Task: estimate the ML-r²SCAN with HSE06's shift result for amorphous Nb33Si32Hf29Ba6 oxide (remark: a learned potential made the glass; this method failed a lab check).
Answer: predicted optical gap E<sub>opt</sub> from Tauc extrapolation 4.56 eV

Q: What does ML-r²SCAN give for the (111) facet of iridium aluminum boride IrAlB [Cmcm]?
A: The vacuum work function is 4.72 eV.

Task: estimate the ML-r²SCAN result for amorphous ZrO<sub>2</sub> covered by CuSi, with 7 interfacial O atoms per nm² (remark: a learned potential made the glass; this method failed a lab check).
Answer: effective gate work function φ<sub>m</sub>,eff 4.18 eV

Q: What does ML-r²SCAN give for the (001) facet of NaCaBO<sub>3</sub> [P2<sub>1</sub>/c] (from the bulk band edges)?
A: The E<sub>vac</sub> − E<sub>VBM</sub> is 4.55 eV.

Q: What does ML-r²SCAN+rVV10 give for C10H20WN2O2 [P-1]?
A: The predicted energy gap is 2.47 eV.

Task: estimate the ML-r²SCAN result for the (0001) facet of Li<sub>2</sub>V<sub>3</sub>Sn<sub>2</sub> intermetallic [R3m].
Answer: adsorption energy E<sub>ads</sub> of H at the r2SCAN level -0.36 eV

Task: estimate the ML-r²SCAN with HSE06 band edges result for ZrPd3 on Si(111), with segregated La (remark: this method failed a lab check).
Answer: electron injection barrier 0.48 eV

Q: What does ML-HSE06 give for Li<sub>5</sub>AlGe<sub>2</sub>O<sub>8</sub> [Pc]?
A: The predicted energy gap is 5.89 eV.

Q: What does ML-r²SCAN+rVV10 give for Ti(0001) bonded to Ca-ended CaSnO<sub>3</sub>(010) (remark: this method failed a lab check)?
A: The work of interfacial separation per unit area is 2.37 J/m^2.

Q: What does ML-r²SCAN give for the copper germanide Cu<sub>2</sub>Ge [P31m]?
A: The predicted energy gap is 0.00 eV.

Task: estimate the ML-r²SCAN result for a pair of Ag_Sb and Sb_Ag antisite defects in strontium silver antimonide Sr<sub>3</sub>Ag<sub>2</sub>Sb<sub>3</sub> [Cmcm] (charge: 0).
Answer: defect formation energy E<sub>form</sub> of a closely spaced antisite pair 1.40 eV

Task: estimate the ML-r²SCAN result for the 3C-SiC(001)/RhTe<sub>2</sub> interface.
Answer: interface energy per unit area 1.39 J/m^2

Q: What does ML-r²SCAN+rVV10 give for Pt(111) bonded to Ta-ended tungsten carbide-type TaN(10−12) (remark: this method failed a lab check)?
A: The work of interfacial separation per unit area is 5.33 J/m^2.

Q: What does ML-r²SCAN+rVV10 give for the LuHCl bilayer (remark: this method failed a lab check)?
A: The separation work is 0.236 J/m^2.

Q: What does ML-r²SCAN give for the (011) facet of Mo<sub>3</sub>B<sub>4</sub>O<sub>15</sub> [Pm]?
A: The E<sub>vac</sub> − E<sub>VBM</sub> is 8.35 eV.

Task: estimate the ML-HSE06 with spin–orbit coupling result for the GaAs<sub>1−x</sub>P<sub>x</sub> (x = 0.0625)/GaAs interface grown on AlAs(110) (remark: this method failed a lab check).
Answer: conduction band offset ΔE<sub>c</sub> (positive if lower in GaAs<sub>0.9375</sub>P<sub>0.0625</sub>) -0.01 eV

Task: estimate the ML-r²SCAN result for amorphous Sn43In42Ga15 oxide (remark: a learned potential made the glass).
Answer: static k value 15.0

Task: estimate the ML-r²SCAN result for Ba<sub>4</sub>RuGa intermetallic [P4/nmm].
Answer: predicted energy gap 0.00 eV

Task: estimate the ML-r²SCAN result for Ti with V in solid solution (700 K).
Answer: ΔG<sub>seg</sub> at grain boundaries -0.24 eV

Q: What does ML-r²SCAN give for Fe<sub>5</sub>Tl<sub>3</sub>O<sub>12</sub>Cl [P6<sub>3</sub>/m]?
A: The m<sub>h</sub>* is 1.87 m0.

Task: estimate the ML-r²SCAN+rVV10 result for amorphous Bi<sub>0.77</sub>W<sub>0.23</sub>O<sub>1.27</sub>N<sub>0.38</sub> (remark: a learned potential made the glass).
Answer: formation energy relative to the pure elements -1.37 eV atom⁻¹

Q: What does ML-r²SCAN give for the (001) facet of Ta<sub>3</sub>Nb<sub>3</sub>B<sub>5</sub>P<sub>3</sub>Pd<sub>15</sub> [C2/m]?
A: The r2SCAN-calculated adsorption energy E<sub>ads</sub> for CO is -1.09 eV.

Q: What does ML-r²SCAN give for TiMnGeO5 [Pnnm]?
A: The static dielectric constant ε<sub>0</sub> is 15.9.

Task: estimate the ML-r²SCAN+rVV10 result for Au(110) deposited on ScNiSb(100) (remark: this method failed a lab check).
Answer: interface separation energy 2.48 J/m^2